{"compound": "Sr4Ga2Ge2Ru9Rh3", "space_group": "#12", "method": "ML-r2SCAN meta-GGA", "Im ε_inter at ħω = 3 eV": 13.8}
{"compound": "Ca2Zr2Pd", "space_group": "#139", "method": "ML-r2SCAN meta-GGA", "dip reflectance [%]": 44.3}
{"compound": "Y3LaTe6", "space_group": "#59", "method": "ML-r²SCAN shifted to the HSE06 gap + spin-orbit coupling", "589 nm birefringence": 0.178}
{"compound": "Sc2Mn5P2", "space_group": "#123", "system": "(001) facet", "method": "ML-r2SCAN meta-GGA", "scalar surface stress ½ Tr f (positive if tensile) [N/m]": 0.46}